Machine-learning estimates for real and hypothetical materials (not first-principles results)

Formula; Functional; Remark; Static k value
amorphous Ti58Zr28Mo14 oxide; ML-r²SCAN; a learned potential made the glass; 26.1
non-crystalline aluminum-nitrogen-tellurium (49 at.% Al, 14 at.% N and 37 at.% Te); ML-r²SCAN; a learned potential made the glass; 13.4
amorphous Si73Y21Ta6 oxide; ML-r²SCAN; a learned potential made the glass; 6.74
amorphous Hf37La35Mg28 oxide; ML-r²SCAN; a learned potential made the glass; 20.0
amorphous N57Al31Sr12 oxide; ML-r²SCAN; a learned potential made the glass; 7.25
non-crystalline Hf-Si-Al-Sr-O (cation ratio Hf:Si:Al:Sr = 51:23:16:10); ML-r²SCAN; a learned potential made the glass; 12.3
amorphous Si73Al16Zr11 oxide; ML-r²SCAN; a learned potential made the glass; 5.11
non-crystalline (Sn0.51Hf0.49)O2; ML-r²SCAN; a learned potential made the glass; 16.4
amorphous Si51C31Ge10Ni8 oxide; ML-r²SCAN; a learned potential made the glass; 4.30
amorphous Zn80Fe20 oxide; ML-r²SCAN; a learned potential made the glass; 12.9
amorphous Ti34Te40Se26; ML-r²SCAN; a learned potential made the glass; 24.7
amorphous Ba51B30Co19 oxynitride with 29% N; ML-r²SCAN; a learned potential made the glass; 13.6
non-crystalline B/La-doped ZrO2 (5 cation % B and 4 cation % La); ML-r²SCAN; a learned potential made the glass; 23.5
non-crystalline Hf15.9Al11Mg7.7Si6.1O41.5N17.8; ML-r²SCAN; a learned potential made the glass; 14.1
amorphous Si79Zn21 oxynitride with 42% N; ML-r²SCAN; a learned potential made the glass; 7.22
amorphous Lu55Hf45 oxide; ML-r²SCAN; a learned potential made the glass; 16.9